Estimates, from a fitted model

# ML-estimated out-of-plane lattice constant [nm]; ML-estimated compression modulus [GPa]; ML-estimated Debye temperature Θ_D [K]
Ge0.26Ba0.74Te (R3m, no. 160), 1.548 30.1 168
Ba4OF6 (P6_3mc, no. 186), 0.882 58 263
Rb1.56Eu0.7Ti7.3O16 (I4/m, no. 87), 0.762 137 501
TiBe4 (R-3m), 0.707 126 876
Ba3LiMn2O9 (P63/mmc), 1.582 80 355
La0.33Gd0.67 (R-3m), 1.610 33.9 161
La0.3Gd0.7MoGe3 (P6_3/mmc, no. 194), 0.747 108 302